Estimated by a model fitted to DFT

formula & method & remark & result \\
\hline
cubic La (100) with an orthorhombic Fe$_3$Al$_2$Si$_4$ (021) overlayer & ML-estimated r²SCAN+rVV10 & - & work of separation (WoS) 3 J/m^2 \\
rhombohedral CuRhO$_2$ (11$\bar{2}$0) with an orthorhombic PtGe (001) overlayer & ML-estimated r²SCAN+rVV10 & this method failed a lab check: work of separation & work of separation (WoS) 2.2 J/m^2 \\
orthorhombic OsSb$_2$ (010) with a trigonal Ta$_2$C (01$\bar{1}$1) overlayer & ML-estimated r²SCAN+rVV10 & this method failed a lab check: work of separation & work of separation (WoS) 2.1 J/m^2 \\
orthorhombic SrCaGe (100) with a cubic ZnTe (110) overlayer & ML-estimated r²SCAN+rVV10 & - & work of separation (WoS) 0.8 J/m^2 \\
hexagonal TaS$_2$ (0001) with an orthorhombic CuSe$_2$ (010) overlayer & ML-estimated r²SCAN+rVV10 & - & work of separation (WoS) 0.3 J/m^2 \\
orthorhombic YGe (111) with a tetragonal Nb$_3$B$_2$ (111) overlayer & ML-estimated r²SCAN+rVV10 & - & work of separation (WoS) 3 J/m^2 \\
cubic LiTl (110) with a tetragonal In (001) overlayer & ML-estimated r²SCAN+rVV10 & - & work of separation (WoS) 1.1 J/m^2 \\
orthorhombic Sr$_2$SnS$_4$ (100) with a hexagonal MnSb (10$\bar{1}$0) overlayer & ML-estimated r²SCAN+rVV10 & this method failed a lab check: work of separation & work of separation (WoS) 0.6 J/m^2 \\
Ca (111)/MoN (10$\bar{1}$0) (δ-MoN type) & ML-estimated r²SCAN+rVV10 & this method has passed no lab check, and failed one on pairs that react & interfacial cleavage energy 2.3 J/m^2 \\
cubic ThO$_2$ (111) with a hexagonal WB$_2$ (0001) overlayer & ML-estimated r²SCAN+rVV10 & this method failed a lab check: work of separation & work of separation (WoS) 1.6 J/m^2 \\
orthorhombic ZrSi (010) with a cubic LuIr$_2$ (111) overlayer & ML-estimated r²SCAN+rVV10 & - & work of separation (WoS) 4.2 J/m^2 \\
tetragonal BaTiO$_3$ (100) with a tetragonal HfH$_2$ (101) overlayer & ML-estimated r²SCAN+rVV10 & this method failed a lab check: work of separation & work of separation (WoS) 2 J/m^2 \\